These calculated values have been blurred a little, so none is exact

{"formula": "zinc-blende InP", "sg": "F-43m", "case": "one C atom in place of a host P atom and S on the P sublattice on neighbouring sites", "xc": "approximate HSE06", "neutral complex dissociation energy [eV]": 1.23}
{"formula": "bulk 2H-MoS2", "case": "C on S's site next to Ta on Mo's site", "xc": "approximate HSE06", "binding energy for E_F pinned at the valence band's top [eV]": -0.36}